# Learned estimates of DFT results for materials that may not exist (not calculations)

When TiCrP (space group P-62m, hexagonal) is calculated with ML-r2SCAN meta-GGA, the Curie Weiss temperature is 72 K.